# Properties predicted by machine learning for real and hypothetical materials (not calculations)

ML-HSE06 run on EuMgH₄ (space group Cmc2₁, no. 36) finished: high-frequency dielectric constant = 4.74
ML-r2SCAN run on interface between crystalline Ni₃Pt and HfO₂ (remark: a learned potential made the glass) finished: unrelaxed work of separation = 1.53 J/m^2
ML-r2SCAN+rVV10 run on glassy La₂₄.₇Zr₁₂.₇O₆₂.₅ (remark: a learned potential made the glass) finished: E = 93 GPa
ML-r2SCAN run on melt-quenched amorphous nickel-tantalum-boron (56 at.% Ni, 18 at.% Ta and 26 at.% B) (remark: a learned potential made the glass) finished: energy of formation = -0.23 eV per atom